All values below are estimates from a machine-learned model of what the named method would give, not calculations or measurements. Some random noise has been added.

The ML-estimated r2SCAN+rVV10 value of the relaxed work of separation (impurity left on the energetically preferred surface) for an overlayer of CuAu(101) on molybdenum disilicide-type WSi2(101) with O at an areal density of 7.4 nm^-2 at the buried interface (remark: this method has passed no lab check, and failed one on pairs that react) is 1.3 J/m2.
For the Rh(001)/quartz-type SiO2(0001) interface after the addition of 1/2 ML of N (remark: not checked against measurements), the ML-estimated r2SCAN impurity-modified work of separation is 0.0 J/m2.
Within the ML-estimated r2SCAN+rVV10 approximation, the work of separation for an overlayer of In(101) on B-ended aluminium diboride-type MgB2(0001) with an amount of Cr equivalent to 0.88 ML at the buried interface (remark: this method has passed no lab check, and failed one on pairs that react) takes the value 2.6 J/m².
Property: work of adhesion (energy per area to part the interface into relaxed surfaces, leaving the impurity where the energy is lower); system: the Ca(111)-on-B-ended W2B(001) (CuAl2 structure) interface carrying B at an areal density of 8.1 nm^-2 (remark: this method has passed no lab check, and failed one on pairs that react); ML-estimated r2SCAN+rVV10 value: 3.27 J/m2.
ML-estimated r2SCAN puts the work of separation (relaxed, with the impurity staying on whichever surface gives the lower energy) for a layer of Ta(110) on a substrate of Ti-ended Ti2AlN(0001) (211 MAX structure) with Mn at a coverage of 1 ML sandwiched between them (remark: not checked against measurements) at about 5.22 J/m².
Going by ML-estimated r2SCAN+rVV10, the relaxed work of separation (impurity left on the energetically preferred surface) for Ni(111) deposited over 7.2e14 Cl atoms per square centimetre on monoclinic tungsten trioxide-type WO3(010) (remark: this method failed a lab check: a work of adhesion's change between two substrates) should be 0.5 J/m².
The entry for RuAl(110)/ruthenium diboride-type RuB2(210) with 2.6e14 atoms/cm² of B between film and substrate (remark: not checked against measurements) records the ML-estimated r2SCAN relaxed separation energy per unit area as 3.4 J/m².
Within the ML-estimated r2SCAN+rVV10 approximation, the interfacial work of separation for Ba(110) on TaN-ended ε-Fe2N-type Ta2N(10-11) with a sheet density of 1.3e15 Cl atoms per cm² trapped beneath the film (remark: this method has passed no lab check, and failed one on pairs that react) takes the value about 0.6 J/m2.
The ML-estimated r2SCAN+rVV10 interfacial work of separation for Ta(110) deposited over 0.62 ML of S on AlF3(10-10) (rhombohedral trifluoride structure) (remark: this method failed a lab check: a work of adhesion's change between two substrates) is about 0.45 J/m².
In ML-estimated r2SCAN+rVV10, the work of adhesion (energy per area to part the interface into relaxed surfaces, leaving the impurity where the energy is lower) associated with an interface holding O at a dose of 5.5e14 cm^-2 between Ta(110) and Ti2N(111) (anti-rutile structure) (remark: this method has passed no lab check, and failed one on pairs that react) is about 2.6 J/m².
What does ML-estimated r2SCAN+rVV10 give for the interfacial work of separation of TiN(001) on TaN-ended ε-Fe2N-type Ta2N(-12-11) with 4.9e14 atoms/cm² of S between them (remark: this method has passed no lab check, and failed one on pairs that react)? 0.7 J/m².
